Machine-learning estimates, not calculations

{"formula": "I41/amd YSi2(001) on P42/mnm TaO2(100)", "xc": "estimated r2SCAN+rVV10", "interface separation energy [J m-2]": 1.31}
{"formula": "orthorhombic Pd3Te2 (110)/orthorhombic BaH2 (001) interface", "xc": "estimated r2SCAN+rVV10", "remark": "this method failed a lab check: work of separation", "interface separation energy [J m-2]": 1.55}
{"formula": "P4/mmm FePd(001) on Fd-3m YRh2(100)", "xc": "estimated r2SCAN+rVV10", "interface separation energy [J m-2]": 4.21}
{"formula": "trigonal Mg3Sb2 (01-11)/tetragonal Cu2CdSnTe4 (001) interface", "xc": "estimated r2SCAN+rVV10", "interface separation energy [J m-2]": 0.32}
{"formula": "orthorhombic HfGe2 (010)/tetragonal CuGaSe2 (110) interface", "xc": "estimated r2SCAN+rVV10", "remark": "this method failed a lab check: work of separation", "interface separation energy [J m-2]": 1.49}
{"formula": "P6422 TaSi2(0001) on P4/nmm LaCuOS(001)", "xc": "estimated r2SCAN+rVV10", "remark": "this method failed a lab check: work of separation", "interface separation energy [J m-2]": 2.25}
{"formula": "orthorhombic V2MoO8 (010)/cubic GaAs (110) interface", "xc": "estimated r2SCAN+rVV10", "interface separation energy [J m-2]": 0.96}
{"formula": "hexagonal Lu (10-10)/cubic ZrOS (100) interface", "xc": "estimated r2SCAN+rVV10", "remark": "this method failed a lab check: work of separation", "interface separation energy [J m-2]": 3.37}
{"formula": "trigonal Ti2O (10-10)/hexagonal Na3As (10-10) interface", "xc": "estimated r2SCAN+rVV10", "remark": "this method failed a lab check: work of separation", "interface separation energy [J m-2]": 1.43}
{"formula": "Pmmn Cu3Al(100) on Cmcm NbB(010)", "xc": "estimated r2SCAN+rVV10", "interface separation energy [J m-2]": 3.83}
{"formula": "hexagonal Cr2AlC (0001)/tetragonal CdAs2 (110) interface", "xc": "estimated r2SCAN+rVV10", "remark": "this method failed a lab check: work of separation", "interface separation energy [J m-2]": 3.01}
{"formula": "cubic ErMg (100)/trigonal La2O3 (01-11) interface", "xc": "estimated r2SCAN+rVV10", "remark": "this method failed a lab check: work of separation", "interface separation energy [J m-2]": 1.55}
{"formula": "cubic CuAu3 (100)/cubic NbN (100) interface", "xc": "estimated r2SCAN+rVV10", "interface separation energy [J m-2]": 1.97}
{"formula": "orthorhombic RuSb2 (010)/SiC (100) (F-43m) interface", "xc": "estimated r2SCAN+rVV10", "interface separation energy [J m-2]": 2.86}
{"formula": "hexagonal Hf (10-10)/cubic HfRu (110) interface", "xc": "estimated r2SCAN+rVV10", "interface separation energy [J m-2]": 4.02}
{"formula": "Fd-3m YRh2(111) on P63/mmc BaAgP(0001)", "xc": "estimated r2SCAN+rVV10", "remark": "this method failed a lab check: work of separation", "interface separation energy [J m-2]": 1.49}
{"formula": "tetragonal Sn (101)/tetragonal Zr3Te (101) interface", "xc": "estimated r2SCAN+rVV10", "interface separation energy [J m-2]": 2.16}
{"formula": "orthorhombic PdSi (011)/hexagonal TaB2 (10-12) interface", "xc": "estimated r2SCAN+rVV10", "interface separation energy [J m-2]": 3}
{"formula": "OsO2 (110) with an Os (0001) overlayer", "xc": "estimated r2SCAN+rVV10", "remark": "this method has passed no lab check, and failed one on pairs that react", "work of interfacial separation per unit area [J m-2]": 2.57}
{"formula": "cubic BN (100)/cubic Rb2PtCl6 (100) interface", "xc": "estimated r2SCAN+rVV10", "interface separation energy [J m-2]": 0.44}
{"formula": "trigonal ZrTe2 (0001)/orthorhombic ZrTe5 (010) interface", "xc": "estimated r2SCAN+rVV10", "interface separation energy [J m-2]": 0.23}
{"formula": "rhombohedral Y2C (0001)/orthorhombic YAlO3 (110) interface", "xc": "estimated r2SCAN+rVV10", "remark": "this method failed a lab check: work of separation", "interface separation energy [J m-2]": 1.55}
{"formula": "Cmcm CaAg(010) on Cmcm HfGe2(021)", "xc": "estimated r2SCAN+rVV10", "interface separation energy [J m-2]": 1.67}
{"formula": "cubic GaP (100)/cubic PbF2 (110) interface", "xc": "estimated r2SCAN+rVV10", "interface separation energy [J m-2]": 0.62}
{"formula": "cubic Ag (100)/cubic LaPd3 (111) interface", "xc": "estimated r2SCAN+rVV10", "interface separation energy [J m-2]": 2.2}
{"formula": "trigonal Ta2C (0001)/rhombohedral GaGeTe (0001) interface", "xc": "estimated r2SCAN+rVV10", "remark": "this method failed a lab check: work of separation", "interface separation energy [J m-2]": 1.34}
{"formula": "monoclinic BiVO4 (010)/orthorhombic CsO (010) interface", "xc": "estimated r2SCAN+rVV10", "interface separation energy [J m-2]": 0.68}
{"formula": "orthorhombic Y4C5 (110)/monoclinic Nb2O5 (111) interface", "xc": "estimated r2SCAN+rVV10", "remark": "this method failed a lab check: work of separation", "interface separation energy [J m-2]": 2.26}
{"formula": "cubic ScNiBi (100)/orthorhombic LaAsTe (101) interface", "xc": "estimated r2SCAN+rVV10", "interface separation energy [J m-2]": 1.22}
{"formula": "cubic TmTl (111)/cubic Li (110) interface", "xc": "estimated r2SCAN+rVV10", "interface separation energy [J m-2]": 1.57}
{"formula": "orthorhombic Nb2C (100)/tetragonal MgF2 (110) interface", "xc": "estimated r2SCAN+rVV10", "remark": "this method failed a lab check: work of separation", "interface separation energy [J m-2]": 0.98}
{"formula": "hexagonal CoSn (10-10)/orthorhombic NiGe (001) interface", "xc": "estimated r2SCAN+rVV10", "interface separation energy [J m-2]": 2.95}